A fitted model's guesses (not first-principles results):

La<sub>0.48</sub>Zr<sub>0.26</sub>Nb<sub>0.26</sub>O<sub>1.89</sub> glass
functional: ML-r2SCAN+rVV10
remark: a learned potential made the glass
Young's modulus: 91 GPa

Pnma GeSe(100) on I4/mmm Cs2HgO2(001)
functional: ML-r2SCAN+rVV10 with HSE06 band edges
valence offset (film less substrate): -0.42 eV

La<sub>0.37</sub>Ti<sub>0.35</sub>Al<sub>0.16</sub>W<sub>0.12</sub>O<sub>1.86</sub> glass
functional: ML-r2SCAN+rVV10
remark: a learned potential made the glass
density: 5.29 g/cm³

hexagonal ScZnInSnO<sub>6</sub> (P6<sub>3</sub>, hexagonal), oxygen vacancy diffusion, ion charge: -2, path: the easiest
functional: ML-r2SCAN on a learned potential's paths
migration barrier: 0.96 eV

InGaP (In fraction 0.5)/Sn interface, (001) orientation, at the in-plane lattice constant of GaAs
functional: ML-HSE06 with spin–orbit coupling
remark: this method failed a lab check
hole barrier from the first layer into the second: -1.05 eV

GaN–a-Zr<sub>0.7</sub>La<sub>0.3</sub>O<sub>1.13</sub>N<sub>0.48</sub> interface
functional: ML-r2SCAN with hybrid band edges
remark: a learned potential made the glass; this method failed a lab check
electron barrier: 0.96 eV

Si<sub>0.88</sub>B<sub>0.06</sub>Al<sub>0.06</sub>O<sub>1.94</sub> glass
functional: ML-r2SCAN with HSE06's shift
remark: a learned potential made the glass; this method failed a lab check
predicted Tauc gap: 7.80 eV

RuCu on amorphous SiO2
functional: ML-r²SCAN
remark: a learned potential made the glass; this method failed a lab check
effective work function: 4.11 eV

tetragonal Li<sub>2</sub>RaTa<sub>2</sub>O<sub>7</sub> (I4/mmm, tetragonal), neutral missing oxygen atom, oxygen-rich environment
functional: ML-r²SCAN
formation energy: 5.63 eV

monoclinic YCrO<sub>4</sub>F(11-1) surface (C2/m, monoclinic), from the bulk band edges
functional: ML-HSE06
ionization energy: 9.62 eV

C2/m TaTe2(20-1) on Pm-3m K3OI(100)
functional: ML-r2SCAN+rVV10 with HSE06 band edges
remark: this method failed a lab check
electron barrier: 1.49 eV

Zr2NiIr (P21/m), (10-1) surface
functional: ML-RPBE
adsorption energy of H by RPBE: -0.67 eV

Fe<sub>0.86</sub>Ta<sub>0.06</sub>B<sub>0.05</sub>P<sub>0.03</sub> glass
functional: ML-r²SCAN
remark: a learned potential made the glass; the modulus is about 15% above a fully relaxed glass's
Young's modulus: 149 GPa

ScRu on ZnSe(110)
functional: ML-r²SCAN
interface energy: -0.67 J/m²

monoclinic Zr<sub>3</sub>SnO<sub>8</sub> (C2/c, monoclinic)
functional: ML-r²SCAN
electronic permittivity: 4.66

rhombohedral KErS<sub>2</sub>(0001)/orthorhombic La<sub>3</sub>TaO<sub>7</sub>(110) junction
functional: ML-r2SCAN+rVV10 with HSE06 band edges
remark: 4f levels left out
valence offset (film less substrate): 1.04 eV

SiGe (Ge fraction 0.9375)/SiGe (Ge fraction 0.40625) interface, (110) orientation, at the in-plane lattice constant of Si<sub>0.5</sub>Ge<sub>0.5</sub>
functional: ML-HSE06 with spin–orbit coupling
remark: this method failed a lab check
electron barrier from the first layer into the second: -0.16 eV

amorphous In60Ba40 oxide
functional: ML-r2SCAN+rVV10
remark: a learned potential made the glass
Young's modulus: 61 GPa

WSe<sub>2</sub> monolayer–a-Zr<sub>0.7</sub>Si<sub>0.3</sub>O<sub>2</sub> interface
functional: ML-r2SCAN with hybrid band edges
remark: a learned potential made the glass; this method failed a lab check
electron barrier: 1.18 eV

trigonal SrMg<sub>2</sub>Sb<sub>2</sub>(0001)/cubic Lu<sub>2</sub>O<sub>3</sub>(110) junction
functional: ML-r2SCAN+rVV10 with HSE06 band edges
valence offset (film less substrate): 3.60 eV

NbSe<sub>2</sub>/phosphorene monolayer contact
functional: ML-r2SCAN+rVV10
unrelaxed work of separation: 0.31 J/m²

triclinic Ca<sub>10</sub>Pb<sub>2</sub>Fe<sub>3</sub>Mo<sub>5</sub>O<sub>30</sub> (P-1, triclinic)
functional: ML-HSE06
predicted band gap: 0.88 eV

InGaN2 (Pna21), N migration by the vacancy mechanism, charge: -3, path: the easiest
functional: ML-r2SCAN on a learned potential's paths
migration barrier: 1.82 eV

LaSc<sub>0.25</sub>In<sub>0.75</sub>O<sub>3</sub>/KTaO<sub>3</sub> interface, (001) orientation, at the in-plane lattice constant of BaSn<sub>0.75</sub>Ti<sub>0.25</sub>O<sub>3</sub>
functional: an ML model of a dielectric-dependent hybrid with spin–orbit coupling
remark: this method failed a lab check
hole barrier from the first layer into the second: -0.01 eV